Machine-learning estimates for materials that may not exist (not first-principles results):

Calculations on LiTa₂H₇C₈O₈ (Pca2₁) with ML-r2SCAN+rVV10 yield a mean electron effective mass of 4.3 m_e.
Calculations on a La(111)/rutile-type GeO₂(110) stack with ML-r2SCAN+rVV10 (remark: this method failed a lab check) yield a work of separation of 3.22 J/m².